* Ca2CoGa6 [Pbcn, No. 60]: ML-PBEsol room-temperature resistivity 53 micro-ohm cm
* amorphous Nb63Fe37 oxide: ML-r2SCAN with HSE06's shift (remark: a learned potential made the glass; this method failed a lab check) estimated optical band gap (Tauc) 4.02 eV
* amorphous 40TiO2·39ZrO2·16HfO2·5MgO: ML-r2SCAN with HSE06's shift (remark: a learned potential made the glass; this method failed a lab check) estimated optical band gap (Tauc) 4.29 eV
* KIr2O2N [P-3m1, No. 164]: ML-r²SCAN heat of formation -0.58 eV per atom
* Fe3KO (221) surface [Pm-3m, No. 221]: ML-r2SCAN+rVV10 work function 2.85 eV
* IrF3 (01-12)/HoNiSb (110): ML-r2SCAN+rVV10 (remark: this method failed a lab check) ideal work of separation 2.65 J/m²
* Ag3AsS4 (silver thioarsenate) [P-43m, No. 215]: ML-r2SCAN+rVV10 plasma frequency 1.26 eV
* RhAs2 [P21/c], Rh migration by the vacancy mechanism, path: the easiest: ML-r2SCAN on a learned potential's paths migration barrier E_m 2.74 eV
* Pd5AgGe2 [Immm, No. 71]: ML-r²SCAN modulus of rigidity 41.8 GPa
* Mg3Be4Te7 [C2]: ML-r2SCAN+rVV10 effective mass of electrons 0.44 m0
* Ba3Sc2O7 [I4/mmm, No. 139]: ML-r²SCAN bulk elastic modulus 104 GPa
* La2Zr2O7 (lanthanum zirconate) [Fd-3m, No. 227], (210) facet: an ML model of the study of adsorption in HSE06+D4 (starting from r2SCAN's structures) H* adsorption energy ΔE_ads (hybrid DFT, HSE06+D4) -0.70 eV
* Ba0.5Sr0.5Hf0.75Ti0.25O3/SrZrO3 on KNb0.75Sb0.25O3(001): an ML model of a dielectric-dependent hybrid+SOC (remark: this method failed a lab check) electron barrier from Ba0.5Sr0.5Hf0.75Ti0.25O3 into SrZrO3 1.00 eV
* SrGe2B2O8 [R-3, No. 148]: ML-r²SCAN (remark: without LO-TO splitting) maximum zone-center phonon frequency (no LO-TO splitting) 1161 1/cm
* InSnTaS6 [P312, No. 149]: ML-r2SCAN+rVV10 bulk elastic modulus 38.3 GPa
* In3Mg12Sn [P4/mmm]: ML-r²SCAN heat of formation -0.10 eV per atom
* TeO2 (tellurium dioxide) [C2/c, No. 15], N(Te): ML-HSE06 (remark: further charges may be stable) (0/-) defect level above the top of the valence band 1.07 eV
* HfGeSe3 [P-1, No. 2]: ML-r2SCAN+rVV10 hole eff. mass 0.72 m0
* ordered ZrGa0.75Al0.25 [Pmmm, No. 47]: ML-r²SCAN bulk elastic modulus 114 GPa
* film of crystalline WZr on a-ZrO2: ML-r²SCAN (remark: a learned potential made the glass; this method failed a lab check) effective workfunction Φ_eff 3.65 eV
* Sr10Si2As2Se11 [P2_1/c, No. 14]: ML-G0W0 with spin-orbit coupling estimated energy gap 2.65 eV
* C13H10ClN3O3 [P-1, No. 2], neutral V(O), O-rich limit: ML-r²SCAN formation energy E_f 1.68 eV
* RbAuGeS3 [C2/m, No. 12], Si(S), under the most favorable growth conditions for the defect: ML-r2SCAN+rVV10 with HSE06 band edges (remark: further charges may be stable) formation energy with the Fermi level at midgap 3.66 eV
* Se [P3121], (0001) surface: an ML model of the study of adsorption in HSE06 (starting from r2SCAN's structures) E_ad of H using HSE06 0.75 eV